{"compound": "CuAgBaSe2", "space_group": "Cmme", "method": "ML-r²SCAN and r²SCAN+rVV10", "high-frequency relative permittivity": 7.4}
{"compound": "AlAgLa2S5", "space_group": "Cmc2_1", "method": "ML-r²SCAN+rVV10", "mean κ_lat at 300 K with no phonon–isotope scattering (r2SCAN phonon BTE) [W/m·K]": 1.3}
{"compound": "TaBiCa2O6", "space_group": "P2_1", "method": "ML-DFT-r2SCAN", "estimated bandgap energy [eV]": 3.5}
{"compound": "In2Ba3Po2S4", "space_group": "Imm2", "system": "temperature: 300", "method": "ML-DFT-r2SCAN", "mean κ_lat at 300 K with no phonon–isotope scattering (r2SCAN phonon BTE) [W/m·K]": 1.3}
{"compound": "Fr2TeF6", "space_group": "P6_3mc", "method": "ML-DFT-r2SCAN", "CBM effective mass [m_e]": 2.3}
{"compound": "TiGa2MgO6(10-1)", "space_group": "P2/c", "method": "ML-DFT-r2SCAN", "IP [eV]": 7.1}
{"compound": "TiC/AlN (0001) Schottky junction", "method": "ML-r²SCAN with HSE06 band edges", "remark": "this method failed a lab check", "n-type SBH [eV]": 3.2}
{"compound": "Bi(0001) on NbB(111) (CrB structure)", "method": "ML-r²SCAN+rVV10", "remark": "this method failed a lab check", "ideal work of separation (W_sep) [J/m²]": 1.3}